Estimated by a model fitted to DFT

Rh (111) (Fm-3m) with a Nb (100) (Im-3m) overlayer / ML-r2SCAN+rVV10 / work of separation: 5.3 J/m²